Rough figures, taken from calculations and perturbed at random.

The approximate r2SCAN+rVV10 with HSE06 band edges functional places the hole barrier from the lower sheet into the upper for a bilayer with WS₂ on top of BiTeCl (remark: this method failed a lab check: barrier for holes) at -1.10 eV.
For a bilayer with Mg(OH)₂ on top of PbFI, we find the approximate r2SCAN+rVV10 with HSE06 band edges electron barrier from the lower sheet into the upper to be about 3.34 eV.
Entry for a film of α-CdP₂(100) on orthorhombic InGaN₂(010) [wurtzite (10-10)]: approximate r2SCAN+rVV10 with HSE06 band edges valence offset (film less substrate) = about -0.22 eV.
For a system consisting of fluorine in an interstitial position paired with carbon at the nitrogen position in alpha-gallium nitride (remark: C_N–F_i(+1) can rearrange into a lower defect; the host may rearrange around C_N–F_i(+1); C_N–F_i can rearrange into a lower defect), the approximate r²SCAN transition level above valence band (+1/0) is 0.0 eV.
Entry for Al on La's site next to F on O's site in hexagonal La2O3 (P-3m1): approximate PBE0 binding energy (positive if they attract) (Al_La(-1) + F_O(+1) → Al_La–F_O(0)) = about 0.3 eV.
